{"formula": "tetragonal TiAl(110)/cubic RbF(100) interface", "xc": "ML-r²SCAN+rVV10 with HSE06 band edges", "remark": "this method failed a lab check", "electron barrier [eV]": 0.79}
{"formula": "C10H10AuO5N2", "sg": "Ibam", "xc": "ML-r²SCAN+rVV10", "energy of formation [eV/atom]": -0.32}
{"formula": "La3Sn2O(110)", "sg": "C2/c", "xc": "ML-r2SCAN meta-GGA", "work function [eV]": 2.94}
{"formula": "In2Ga2Cu2AsP9", "sg": "F222", "xc": "ML-r2SCAN meta-GGA", "bulk modulus [GPa]": 81}
{"formula": "InGa5S6", "sg": "Cm", "case": "neutral S vacancy defect (Vac_S), under sulfur-rich conditions", "xc": "ML-r2SCAN meta-GGA", "defect formation energy [eV]": 2.62}
{"formula": "TlCl3", "sg": "P21/c", "xc": "ML-r²SCAN+rVV10", "energy of formation [eV/atom]": -0.87}
{"formula": "amorphous SiO2/HfO2 gate stack with 75% Ag–25% Pb oxide dipole layer", "xc": "ML-r2SCAN meta-GGA", "remark": "a learned potential made the glass; this method failed a lab check; the HfO2 is largely crystalline", "threshold shift [V]": -0.928}
{"formula": "ZnSe(110) covered by Pd5B2", "xc": "ML-r2SCAN meta-GGA", "interface energy [J/m²]": 0.96}
{"formula": "non-crystalline Sn–Ge–Sb (47 at.% Sn, 31 at.% Ge and 22 at.% Sb)", "xc": "ML-r²SCAN with HSE06's shift", "remark": "a learned potential made the glass; this method failed a lab check", "predicted Tauc gap [eV]": 0.27}
{"formula": "LiBa4GaSb4", "sg": "P21", "xc": "ML-r²SCAN+rVV10", "hole mass [m_e]": 0.54}
{"formula": "NaMnP", "sg": "R-3m", "xc": "ML-r²SCAN+rVV10, quasi-harmonic to first order", "mean linear thermal expansion at 300 K by r2SCAN [10⁻⁶/K]": 19.3}
{"formula": "MgIrO4(10-2)", "sg": "P21", "xc": "ML-r2SCAN meta-GGA", "adsorption energy of OOH by r2SCAN [eV]": 3.69}
{"formula": "LaScO3/Ca0.5Sr0.5ZrO3 heterojunction (substrate: Ba0.5Sr0.5HfO3(001))", "xc": "an ML model of a dielectric-dependent hybrid with spin–orbit coupling", "remark": "this method failed a lab check", "hole barrier from the first layer into the second [eV]": 0.54}
{"formula": "trigonal Mg3Sb2(0001) on top of cubic BaTe(100)", "xc": "ML-r²SCAN+rVV10 with HSE06 band edges", "valence offset (film less substrate) [eV]": 1.46}
{"formula": "amorphous Zr72Co19Si9", "xc": "ML-r2SCAN meta-GGA", "remark": "a learned potential made the glass", "density [g/cm³]": 6.70}
{"formula": "FrAcPo2", "sg": "R-3m", "xc": "ML-r²SCAN+rVV10", "remark": "without LO-TO splitting", "top optical phonon [cm-1]": 108}
{"formula": "GaP0.1875As0.8125/InP heterojunction (substrate: In0.8125Al0.1875P(001))", "xc": "ML-HSE06 with spin–orbit coupling", "remark": "this method failed a lab check", "hole barrier from the first layer into the second [eV]": 0.48}
{"formula": "CuFe2InSe4(001)", "sg": "I-42m", "xc": "ML-r2SCAN meta-GGA", "ionization energy [eV]": 5.36}
{"formula": "Ti6TcN4(001)", "sg": "I4/mmm", "xc": "ML-DFT (PBEsol)", "surface energy [J/m2]": 1.61}
{"formula": "ScCRhGa(20-1)", "sg": "C2/m", "xc": "ML-r2SCAN meta-GGA", "surface energy [J/m2]": 1.47}
{"formula": "BaZnPF(100)", "sg": "P4/nmm", "case": "from the bulk band edges", "xc": "ML-r2SCAN meta-GGA", "ionization energy [eV]": 3.58}
{"formula": "VSCl", "sg": "F-43m", "xc": "ML-r²SCAN+rVV10", "hole mass [m_e]": 7.1}
{"formula": "CuGdO2", "sg": "P41212", "case": "(110) surface", "xc": "ML-r2SCAN meta-GGA", "ionization energy [eV]": 4.14}
{"formula": "YSc2MnC2O8", "sg": "P-1", "case": "T = 300 K", "xc": "ML-r²SCAN+U", "isotopically pure lattice thermal conductivity [W/(m K)]": 3.3}